1. PbClF(001) on InP(111)A, coincidence cell 4: ML-r2SCAN+rVV10 (remark: this method failed a lab check) work of separation (WoS) 0.53 J m-2
2. BaSiO$_{3}$(001) on CdCl$_{2}$(0001), coincidence cell 2: ML-r2SCAN+rVV10 (remark: this method failed a lab check) work of separation (WoS) 0.23 J m-2
3. Ba$_{2}$SnO$_{4}$(001) on KLaS$_{2}$(0001): ML-r2SCAN+rVV10 (remark: this method failed a lab check) work of separation (WoS) 0.40 J m-2
4. TaB$_{2}$(0001) on Bi$_{2}$Te$_{3}$(0001): ML-r2SCAN+rVV10 (remark: this method failed a lab check) work of separation (WoS) 2.09 J m-2